Estimated by a model fitted to DFT

ML-r2SCAN+rVV10 predicts that Fm-3m Co(100) on R-3c Ti2O3(11-20) has an ideal work of separation (W_sep) of 2.75 J/m².
ML-r2SCAN+rVV10 gives R-3m RbPrSe2(0001) on P-3m1 Ho2O2Se(0001) an ideal work of separation (W_sep) of 0.22 J/m².
ML-r2SCAN+rVV10 predicts that a film of cubic Cu15Si4(100) on tetragonal CoPt(001) has an ideal work of separation (W_sep) of 4.33 J/m².
ML-r2SCAN+rVV10 gives a film of rhombohedral Bi3Se4(0001) on monoclinic CuAl(001) an ideal work of separation (W_sep) of 1.23 J/m².
ML-r2SCAN+rVV10 gives a film of monoclinic ScTaO4(11-1) on tetragonal BaS3(001) an ideal work of separation (W_sep) of 0.72 J/m².
ML-r2SCAN+rVV10 gives Fm-3m Co(111) on Pm-3m BaNbO3(111) an ideal work of separation (W_sep) of 3.15 J/m².
ML-r2SCAN+rVV10 gives a film of trigonal TiTe2(0001) on orthorhombic RuB2(100) an ideal work of separation (W_sep) of 0.94 J/m².
ML-r2SCAN+rVV10 predicts that a film of monoclinic AlNbO4(110) on monoclinic Zn2V2O7(021) has an ideal work of separation (W_sep) of 1.17 J/m².
ML-r2SCAN+rVV10 gives a film of rhombohedral KTbS2(0001) on orthorhombic Cs2S3(110) an ideal work of separation (W_sep) of 0.48 J/m².
ML-r2SCAN+rVV10 gives a film of orthorhombic Si2N2O(110) on monoclinic ScTaO4(010) an ideal work of separation (W_sep) of 2.53 J/m².
ML-r2SCAN+rVV10 predicts that a film of orthorhombic AlInN2(100) [wurtzite (11-20)] on rhombohedral BiFeO3(11-20) has an ideal work of separation (W_sep) of 3.19 J/m².
ML-r2SCAN+rVV10 gives Pm-3n Nb3Ge(111) on P-3m1 Ge2Sb2Te5(0001) (remark: this method failed a lab check: work of separation) an ideal work of separation (W_sep) of 2.47 J/m².
ML-r2SCAN+rVV10 predicts that a film of cubic PbF2(111) on rhombohedral RbLaSe2(11-20) has an ideal work of separation (W_sep) of 0.83 J/m².
ML-r2SCAN+rVV10 predicts that a film of cubic TaC(100) on monoclinic ZrO2(110) (remark: this method failed a lab check: work of separation) has an ideal work of separation (W_sep) of 1.29 J/m².
ML-r2SCAN+rVV10 predicts that a film of tetragonal Sn(100) on orthorhombic BaZnOS(010) (remark: this method failed a lab check: work of separation) has an ideal work of separation (W_sep) of 0.47 J/m².
ML-r2SCAN+rVV10 gives a film of cubic Nb3Te(110) on hexagonal AlN(10-10) (remark: this method failed a lab check: work of separation) an ideal work of separation (W_sep) of 2.73 J/m².